Estimated by a model fitted to DFT

When LuRh2(100) grown on AlInAs2(001) [zincblende (100)] is calculated with surrogate r2SCAN+rVV10 (remark: this method failed a lab check: work of separation), the work of separation is 2.62 J/m².
When C2/m In2Si2O7(010) on Fm-3m NaF(100) is calculated with surrogate r2SCAN+rVV10, the work of separation is 0.93 J/m².
We ran surrogate r2SCAN+rVV10 on NaInS2(10-14) grown on tetragonal PbTiO3(100) and found that its work of separation is 1.24 J/m².
When Pm-3n V3Ge(100) on Fm-3m Rh(100) is calculated with surrogate r2SCAN+rVV10, the work of separation is 5.49 J/m².